Estimates, from a fitted model

For each compound: ML-estimated band-gap energy [electronvolts]; ML-estimated enthalpy of formation ΔH_f [eV/atom]; ML-estimated volume per atom [Å³/atom]; ML-estimated Hill shear modulus [GPa]; ML-estimated static dielectric constant
FeZnZr3O8 is 2.5 -3.06 11.7 65 19.7
ErSrAgO3 is 3.4 -2.70 15.9 42.5 13.7
RbSe0.06Cl0.94 is 6.5 -2.18 36 7.4 4.79
Ba2Sb2O7 (Imma, #74) is 3.9 -2.40 14.6 76 14.7
O7Te2Y2 is 3.6 -2.48 14.6 41.1 14.4
K4Ge8In2O21 is 4.3 -2.03 14.5 34.4 8.2
Tl3S is 0.75 -0.25 28 7.9 33.0
Cr(CuS)3 is 0.9 -0.49 16.3 34.8 14.1
LiH2Ag (I-4, #82) is 2.4 -0.09 10.2 18.6 11.3
MgV2SnO7 is 2.2 -2.45 13.1 42.6 8.1
K2MgZnGe2Se7 is 2.3 -0.92 28 12.6 8.9
Cs3Bi0.83Sb1.17Br9 (P-3m1, #164) is 2.4 -1.32 38 7.4 13.8
Rb2DyCu3Te4 is 1.2 -0.87 29 16.4 11.8
Al2SnOF6 (P21/c, #14) is 5.4 -3.31 12.9 32.7 9.7
AgAl0.21Ga0.79O2 (Pna21, #33) is 2.3 -1.55 13.3 24.9 9.7
Cd0.89Zn0.11S (P63mc, #186) is 2.5 -0.80 24 18.6 8.7
Mn0.95Zn0.05O is 3.8 -1.99 11.1 57 19.9
YV0.15Fe0.85O3 is 2.0 -2.91 11.5 77 27.3
HgB2O4 is 4.1 -2.06 10.7 38.8 7.7
Li2CdNi2I8 is 1.9 -0.71 31 9.2 8.0
Ca2InO3Cl0.97F0.03 is 4.2 -2.73 15.5 41.3 13.9
GeAs2H16C6I2 is 3.3 -0.09 13.4 4.89 4.70
LiInI3.4Cl0.6O12 is 4.4 -0.64 15.2 16.8 10.7
O0.2Br0.8 is 2.0 -0.12 29 4.68 5.3